Machine-learning estimates, not calculations

{"formula": "3C-SiC", "sg": "F-43m", "case": "Ga on C's site next to a vacancy of Si", "xc": "estimated HSE06", "remark": "shallow levels aren't counted", "transition level above valence band (0/-1) [eV]": 1.26}